Crystal  Symmetry  System  Functional  Remark  Result
tetragonal Ac4BiSbO3  P42/nnm, No. 134  -  ML-DFT-r2SCAN  -  Drude plasma frequency 1.75 eV
monoclinic CsAsTe2  P21/c, No. 14  H_i center, in the growth that favours it most  ML-r2SCAN+rVV10 with HSE06 band edges  further charges may be stable  ΔH_f (E_F = E_VBM + E_g/2) 1.38 eV